Surrogate-model predictions

Crystal, Space group, System, Functional, Remark, Result
dicopper oxide (Cu2O), "Pn-3m, no. 224", "interstitial Ti (Ti_i) diffusion, cuprite, net charge +4", ML-HSE06, -, migration barrier 0.87 eV
low quartz (silicon dioxide), -, S–Cd defect pair (S_O–Cd_Si), ML-estimated HSE06, -, association energy for neutral pair from neutral constituents (isolated defects minus complex) 3.96 eV
silicon carbide (SiC), "P6_3mc, no. 186", "vacancy-assisted diffusion of substitutional Au on C sites, 4H, singly negative", ML-predicted r2SCAN, -, migration barrier 4.55 eV
monoclinic hafnium dioxide, "P2_1/c, no. 14", Re–In defect pair (Re_Hf–In_Hf), ML-estimated HSE06, -, association energy for neutral pair from neutral constituents (isolated defects minus complex) 3.44 eV
monoclinic gallia, -, Sc–Mo defect pair (Sc_Ga–Mo_Ga), ML-estimated HSE06, -, association energy for (Mo_Ga-Sc_Ga)^0 from Mo_Ga^0 + Sc_Ga^0 (isolated defects minus complex) 0.05 eV
diamond cubic silicon, -, Na–F defect pair (Na_i–F_i), ML-predicted HSE06, -, association energy for (F_i-Na_i)^2+ from F_i^+ + Na_i^+ (isolated defects minus complex) -0.15 eV
monoclinic zirconium oxide, -, Sc–Ba defect pair (Sc_Zr–Ba_Zr), ML-predicted HSE06, -, association energy for (Ba_Zr-Sc_Zr)^- from Ba_Zr^0 + Sc_Zr^- (isolated defects minus complex) 0.71 eV
wurtzite AlN, P63mc, As on N's site next to S on N's site, ML-estimated HSE06, -, association energy for EF at midgap (isolated defects minus complex) -0.03 eV
rutile GeO2, P42/mnm, C on O's site next to interstitial Cr, ML-predicted HSE06, -, association energy for (C_O-Cr_i)^0 from C_O^- + Cr_i^+ (isolated defects minus complex) 2.54 eV
wurtzite gallium(III) nitride, -, Te–Mn defect pair (Te_N–Mn_Ga), ML-HSE06, shallow levels aren't counted, ε(2+/+) − Ev 0.5 eV
HfSiO4, I41/amd, Be on Si's site next to Na on Si's site, ML-HSE06, shallow levels aren't counted, ε(0/−) − Ev 1.71 eV
zinc-blende SiGe, -, "vanadium at an interstitial site next to Na at an interstitial site, chemically ordered alloy", ML-predicted HSE06, -, association energy for (Na_i-vanadium_i)^2+ from Na_i^+ + vanadium_i^+ (isolated defects minus complex) -0.01 eV